Surrogate-model predictions

Calculations on the nearest-neighbour configuration of interstitial C and a single Na interstitial in 4H-SiC with ML-estimated HSE06 (remark: shallow levels aren't counted) yield a E(+1/0) − E_VBM of 1.76 eV.
With surrogate HSE06, we obtain for a single Cu interstitial next to an extra N atom between lattice sites in silicon (remark: shallow levels aren't counted) a location of ε(+1/0) above the valence band edge of 0.14 eV.
Calculations on the H interstitial as a nearest neighbour of a single Cu interstitial in low quartz (SiO2) with ML-predicted HSE06 (remark: shallow levels aren't counted) yield a 0/-2 level relative to the VBM of 7.19 eV.
Calculations on rhenium replacing a hafnium atom next to a S_O substitution in monoclinic HfO2 with surrogate HSE06 (remark: shallow levels aren't counted) yield a transition level above valence band (0/-1) of 4.55 eV.